Crystal  Space group  Functional  Static dielectric constant
Ca₂CrSnCl₆F₆  Imm2, orthorhombic  ML-PBEsol+U  9.6